Machine-learning estimates, not calculations

With estimated HSE06 hybrid DFT, we obtain for N on O's site next to Y on Si's site in α-quartz SiO2 in P3221 a binding energy (positive if they attract) (N_O(0) + Y_Si(0) → N_O–Y_Si(0)) of 1.69 eV.
Calculations on a substitutional palladium dopant complexed with an interstitial copper atom in c-silicon with surrogate HSE06 hybrid DFT yield a binding energy (positive if they attract) (between neutral defects) of 1.05 eV.
Calculations on a nitrogen-on-fluorine substitution complexed with an interstitial carbon atom in cubic calcium fluoride with ML-estimated HSE06 hybrid DFT yield a binding energy (positive if they attract) (N_F(-1) + C_i(0) → N_F–C_i(-1)) of 2.46 eV.
Calculations on a molybdenum-on-gallium substitution complexed with an arsenic self-interstitial in cubic gallium arsenide with surrogate HSE06 hybrid DFT yield a binding energy (positive if they attract) (Mo_Ga(0) + As_i(+1) → Mo_Ga–As_i(+1)) of 1.11 eV.
With ML-estimated HSE06 hybrid DFT, we obtain for F on O's site next to interstitial Fe in cubic Y2O3 in Ia-3 a binding energy (positive if they attract) (F_O(+1) + Fe_i(+1) → F_O–Fe_i(+2)) of -0.26 eV.
With surrogate HSE06 hybrid DFT, we obtain for a substitutional carbon dopant complexed with a substitutional platinum dopant in diamond-cubic germanium a binding energy (positive if they attract) (between neutral defects) of 0.45 eV.
With surrogate HSE06 hybrid DFT, we obtain for an aluminum-on-tin substitution complexed with an interstitial fluorine atom in rutile tin dioxide a binding energy (positive if they attract) (Al_Sn(0) + F_i(0) → Al_Sn–F_i(0)) of 0.98 eV.
Calculations on a scandium-on-hafnium substitution complexed with a tungsten-on-hafnium substitution in polar orthorhombic hafnium oxide in Pca2$_{1}$ with surrogate HSE06 hybrid DFT yield a binding energy (positive if they attract) (Sc_Hf(-1) + W_Hf(-3) → Sc_Hf–W_Hf(-4)) of -0.29 eV.